Estimates from a network trained on simulations (not simulated directly).

With ML-r2SCAN+rVV10 with HSE06 band edges, we obtain for cubic BaTe(100) covered by cubic CdTe(110) a valence offset (film less substrate) of 0.20 eV.

With ML-r2SCAN+rVV10 with HSE06 band edges, we obtain for cation-ordered rock-salt Li3NbO4(110) covered by orthorhombic BaTiO3(100), fit 2 a valence offset (film less substrate) of 0.41 eV.